ML estimates for known or invented materials (not calculations):

We ran ML-r2SCAN on a V3B2/Si(001) stack and found that its interfacial energy per unit area (γ_int) is 1.4 J m-2. We ran ML-r2SCAN+rVV10 with HSE06 band edges on the tetragonal WO3(001)/tetragonal Sr4As2O(001) heterojunction and found that its VBO (WO3 − Sr4As2O) is -2.3 eV. When a VTe2 contact to monolayer HfSe2 is calculated with ML-r2SCAN+rVV10, the unrelaxed work of separation W_sep is 0.3 J m-2. When Ti2(AsO4)2(SeO4) (Cc) is calculated with ML-HSE06, the estimated energy band gap is 4.6 eV. When the GaSb/AlSb0.75As0.25 heterojunction on InP(001) is calculated with ML-HSE06 + SOC (remark: this method failed a lab check), the CBO (AlAs0.25Sb0.75 − GaSb) is -0.1 eV. When RbMgIrH6 (R-3m) is calculated with ML-HSE06, the estimated energy band gap is 4.8 eV. When Er6Cu7Te3Mo4O37 (P21/m) is calculated with ML-r2SCANh (remark: without LO-TO splitting), the highest optical phonon frequency at Γ is 909 1/cm. When cubic BaSe(100) grown on chalcopyrite ZnSnSb2(110) is calculated with ML-r2SCAN+rVV10 (remark: this method failed a lab check), the work of interfacial separation is 0.4 J m-2.